Formula  Method  Remark  Result
magnesium sulfide/aluminum phosphide interface, (001) orientation, at the in-plane lattice constant of AlAs0.125P0.875  ML-HSE06 with spin–orbit coupling  this method failed a lab check  conduction-band offset (AlP minus MgS) -0.53 eV
In0.1875Al0.8125As0.0625P0.9375/In0.5625Al0.375Ga0.0625P interface, (110) orientation, at the in-plane lattice constant of GaAs  ML-HSE06 with spin–orbit coupling  this method failed a lab check  conduction-band offset (In0.5625Al0.375Ga0.0625P minus In0.1875Al0.8125As0.0625P0.9375) 0.20 eV
Al0.0625Ga0.9375As0.5Sb0.5/In0.875Al0.125As0.4375P0.5625 interface, (001) orientation, at the in-plane lattice constant of GaSb  ML-HSE06 with spin–orbit coupling  this method failed a lab check  conduction-band offset (In0.875Al0.125As0.4375P0.5625 minus Al0.0625Ga0.9375As0.5Sb0.5) -0.09 eV
AlAs/In0.125Al0.875As on AlAs(110)  ML-HSE06 with spin–orbit coupling  this method failed a lab check  conduction-band offset (In0.125Al0.875As minus AlAs) 0.00 eV
In0.4375Al0.375Ga0.1875P/In0.5Ga0.5As0.0625P0.9375 interface, (001) orientation, at the in-plane lattice constant of GaSb  ML-HSE06 with spin–orbit coupling  this method failed a lab check  conduction-band offset (In0.5Ga0.5As0.0625P0.9375 minus In0.4375Al0.375Ga0.1875P) -0.20 eV
Al0.0625Ga0.9375As0.6875P0.3125/In0.1875Al0.8125As0.1875Sb0.8125 interface, (001) orientation, at the in-plane lattice constant of GaAs  ML-HSE06 with spin–orbit coupling  this method failed a lab check  conduction-band offset (In0.1875Al0.8125As0.1875Sb0.8125 minus Al0.0625Ga0.9375As0.6875P0.3125) -0.19 eV
InGaAs (In content 75%)/In0.625Ga0.375As0.0625P0.9375 interface, (001) orientation, at the in-plane lattice constant of GaSb  ML-HSE06 with spin–orbit coupling  this method failed a lab check  conduction-band offset (In0.625Ga0.375As0.0625P0.9375 minus In0.75Ga0.25As) 0.45 eV
zinc telluride/InGaAs (In content 50%) interface, (110) orientation, at the in-plane lattice constant of InP  ML-HSE06 with spin–orbit coupling  this method failed a lab check  conduction-band offset (In0.5Ga0.5As minus ZnTe) -1.35 eV
SiGe (Ge content 50%)/In0.3125Al0.25Ga0.4375As0.8125Sb0.1875 interface, (001) orientation, at the in-plane lattice constant of InP  ML-HSE06 with spin–orbit coupling  this method failed a lab check  conduction-band offset (In0.3125Al0.25Ga0.4375As0.8125Sb0.1875 minus Si0.5Ge0.5) 0.29 eV
SiGe (Ge content 84.375%)/SiGe (Ge content 18.75%) interface, (001) orientation, at the in-plane lattice constant of Si0.15625Ge0.84375  ML-HSE06 with spin–orbit coupling  this method failed a lab check  conduction-band offset (Si0.8125Ge0.1875 minus Si0.15625Ge0.84375) -0.64 eV
AlPSb (Sb content 37.5%)/In0.25Al0.75As0.75Sb0.25 interface, (001) orientation, at the in-plane lattice constant of In0.625Al0.375As  ML-HSE06 with spin–orbit coupling  this method failed a lab check  conduction-band offset (In0.25Al0.75As0.75Sb0.25 minus AlP0.625Sb0.375) 0.39 eV
SiGe (Ge content 46.875%)/SiGe (Ge content 12.5%) interface, (001) orientation, at the in-plane lattice constant of GaAs  ML-HSE06 with spin–orbit coupling  this method failed a lab check  conduction-band offset (Si0.875Ge0.125 minus Si0.53125Ge0.46875) -0.30 eV
MgSSe (Se content 68.75%)/In0.1875Ga0.8125As0.6875Sb0.3125 interface, (110) orientation, at the in-plane lattice constant of Ge  ML-HSE06 with spin–orbit coupling  this method failed a lab check  conduction-band offset (In0.1875Ga0.8125As0.6875Sb0.3125 minus MgS0.3125Se0.6875) -0.47 eV
Al0.125Ga0.875As0.125Sb0.875/In0.625Ga0.375As0.5625Sb0.4375 on In0.375Al0.625As(001)  ML-HSE06 with spin–orbit coupling  this method failed a lab check  conduction-band offset (In0.625Ga0.375As0.5625Sb0.4375 minus Al0.125Ga0.875As0.125Sb0.875) -0.65 eV
AlGaSb (Al content 25%)/InPSb (Sb content 81.25%) interface, (001) orientation, at the in-plane lattice constant of GaSb  ML-HSE06 with spin–orbit coupling  this method failed a lab check  conduction-band offset (InP0.1875Sb0.8125 minus Al0.25Ga0.75Sb) -0.54 eV
Ge0.90625Sn0.09375/Si0.6875Ge0.3125 on In0.25Al0.75As(001)  ML-HSE06 with spin–orbit coupling  this method failed a lab check  conduction-band offset (Si0.6875Ge0.3125 minus Ge0.90625Sn0.09375) -0.31 eV
Si0.75Ge0.25/In0.375Al0.625As on Ge(110)  ML-HSE06 with spin–orbit coupling  this method failed a lab check  conduction-band offset (In0.375Al0.625As minus Si0.75Ge0.25) 0.33 eV
In0.125Al0.375Ga0.5As0.625P0.375/CdMgS (Cd content 43.75%) interface, (001) orientation, at the in-plane lattice constant of GaAs  ML-HSE06 with spin–orbit coupling  this method failed a lab check  conduction-band offset (Cd0.4375Mg0.5625S minus In0.125Al0.375Ga0.5As0.625P0.375) -0.44 eV
Zn0.875Cd0.125Se/Al0.75Ga0.25As on GaAs(110)  ML-HSE06 with spin–orbit coupling  this method failed a lab check  conduction-band offset (Al0.75Ga0.25As minus Zn0.875Cd0.125Se) 0.37 eV
GaAsP (P content 87.5%)/In0.0625Al0.9375As0.125P0.875 interface, (001) orientation, at the in-plane lattice constant of GaAs  ML-HSE06 with spin–orbit coupling  this method failed a lab check  conduction-band offset (In0.0625Al0.9375As0.125P0.875 minus GaAs0.125P0.875) -0.29 eV
Al0.625Ga0.375As0.5625P0.4375/InAlAs (In content 75%) interface, (001) orientation, at the in-plane lattice constant of GaAs  ML-HSE06 with spin–orbit coupling  this method failed a lab check  conduction-band offset (In0.75Al0.25As minus Al0.625Ga0.375As0.5625P0.4375) -0.35 eV
In0.25Ga0.75As0.3125Sb0.6875/In0.625Al0.3125Ga0.0625As on InAs(001)  ML-HSE06 with spin–orbit coupling  this method failed a lab check  conduction-band offset (In0.625Al0.3125Ga0.0625As minus In0.25Ga0.75As0.3125Sb0.6875) -0.13 eV
InAlAs (In content 68.75%)/aluminum arsenide interface, (110) orientation, at the in-plane lattice constant of InAs  ML-HSE06 with spin–orbit coupling  this method failed a lab check  conduction-band offset (AlAs minus In0.6875Al0.3125As) 0.50 eV
Al0.4375Ga0.5625N/In0.25Ga0.75N on GaN(0001)  ML-HSE06 with spin–orbit coupling  this method failed a lab check  conduction-band offset (In0.25Ga0.75N minus Al0.4375Ga0.5625N) -1.17 eV